Q: What does an ML model of the study of adsorption in HSE06+D4 (starting from r²SCAN's structures) give for the (101) facet of Ti₂PtAuSi₂ (space group P-4m2, #115)?
A: The O* adsorption energy ΔE_ads (hybrid DFT, HSE06+D4) is -1.9 eV.

Task: estimate the ML-DFT (r2SCAN) result for an isolated V impurity in indium (space group P6₃/mmc, #194).
Answer: dissolution energy from the elemental solute 0.9 eV

Task: estimate the ML model of a dielectric-dependent hybrid+SOC result for the junction between SrSnO₃ and SrₓCa₁₋ₓHfO₃ (x = 0.5), (001) orientation, at the in-plane lattice constant of LaGaO₃ (remark: this method failed a lab check).
Answer: VBO (SrSnO₃ − Sr₀.₅Ca₀.₅HfO₃) -0.4 eV

Task: estimate the ML-r²SCAN+rVV10 with HSE06 band edges result for Ba₂Nb₅O₉(001) on top of ZrS₃(001) (remark: this method failed a lab check).
Answer: n-type SBH 0.3 eV

Task: estimate the ML-DFT (r2SCAN) result for a neutral yttrium vacancy in YIr₆Ge₄ (space group P-6m2, #187) (in the yttrium-rich limit).
Answer: formation enthalpy 4.4 eV

Task: estimate the ML-r²SCAN and r²SCAN+rVV10 result for ScMgRhSn (space group F-43m).
Answer: static k value 33

Q: What does ML-hybrid DFT (HSE06) give for CdC₁₂N₂H₁₀Br₂ (space group P-1, #2)?
A: The predicted band gap is 3.0 eV.

Q: What does ML-DFT-PBEsol give for the (310) facet of Ca₄FeO₄ (space group I4/m, #87)?
A: The E_vac − E_F is 2.4 eV.

Q: What does ML-r²SCAN+U give for Cr₂Ti₇O₁₇ (space group P-1, #2)?
A: The heat of formation is -3.1 eV/atom.

Q: What does ML-HSE06 with spin-orbit coupling give for Zn3CdSe4 (space group I-42m)?
A: The predicted band gap is 2.0 eV.

Task: estimate the ML-DFT (r2SCAN) result for MoMn2B4 (space group Immm).
Answer: bulk resistivity at room temperature 14 μΩ-cm

Q: What does ML-hybrid DFT (HSE06) give for a substitutional strontium impurity at the rubidium site in Cs₃Rb₃Fe₂S₆ (space group P2₁/c, #14) (remark: further charges may be stable)?
A: The (0/1-) charge transition level above the VBM is 2.8 eV.